Estimates, from a fitted model

# ML-estimated band gap [electron volts]; ML-estimated atomic volume [Å³]; ML-estimated thermal conductivity [W/(m K)]
EuMg0.5Zn1.5Sb2 | 0.46 27.0 1.95
Ba0.84Hg0.16S | 2.96 30.2 1.05
Ag3GaSeS2 | 1.67 21.5 0.273
BaIr0.94Os0.06O3 | 0.27 13.87 2.10
rhombohedral Rb2CdTe2O6 (#166) | 3.98 18.27 0.96
Na3Sn0.05Sb0.95 | 1.05 29.5 1.66
PrNaSe2O8 | 4.62 13.73 2.02
EuAg0.5Cu1.5SiS4 | 2.44 20.3 0.94
CsCoSe2 | 0.98 29.9 1.57
K1.25Bi5.8Al1.45Pb3.5Se15 | 0.64 28.2 0.466
K6CuTe2O10 | 2.46 16.06 1.93
Al0.45Cd0.55Sb0.3Te0.7 | 1.80 30.9 1.93
Ca2BeP2 | 1.82 20.6 3.42
LiNd0.03Pr0.97S2O8 | 7.28 12.43 2.07
Rb3Sb0.36Bi1.64Cl9 | 2.83 31.8 0.356
Cs3Au1.23Bi0.77Cl9 | 1.95 31.4 0.419
SnCu2CaSe4 | 1.50 24.6 1.15
NaBiSe1.99S0.01 | 0.61 26.7 0.73
Ag3Ni2V3Rb6Se14 | 0.89 27.5 0.54
Na2VBr3O11 | 2.84 14.80 1.28
hexagonal Be0.4Zn0.6O (#186) | 4.66 9.66 18.1
Nd1.88Dy0.12FeO4.13 | 2.03 13.64 2.29
Li0.03AlInAg1.97Se4 | 1.91 25.6 0.59
Zn5.08GaSn0.92O8 | 3.05 11.83 9.0
Tb12TiS20 (I23) | 2.05 22.0 1.27
CdZn2.92Hg0.08S4 | 3.00 21.1 3.87
Fe2Ba3S3 | 1.01 26.7 1.33
BiGaTb4S9 | 2.03 22.2 0.81
BaLa2CdS5 (I4/mcm) | 2.69 25.3 0.97
RbK8Fe21O36 | 1.88 13.53 4.60
TeSi2 | 0.80 24.7 7.1
NaHgF3 (Pm-3m) | 4.13 14.71 1.57